According to ML-HSE06+SOC, the In0.25Ga0.75As0.3125Sb0.6875–In0.4375Ga0.5625As0.75Sb0.25 heterointerface, (001) orientation, at the in-plane lattice constant of Al0.8125Ga0.1875Sb (remark: this method failed a lab check) has a valence band lineup (In0.25Ga0.75As0.3125Sb0.6875 measured from In0.4375Ga0.5625As0.75Sb0.25) of 0.14 eV. At the ML-r2SCAN+rVV10 level, CaPd2Se4 [P2_1/m] shows an estimated energy gap of 0.39 eV. At the ML model of a learned potential level, melt-quenched amorphous Ge27Si12Se61 shows a mass per unit volume of 3.97 g/cc. At the ML-r2SCAN meta-GGA level, the vanadium–silicon anti-site defect pair in Si6VO12 [R-3] (charge: 0) shows a ΔE for site exchange of a nearby atom pair of 1.72 eV.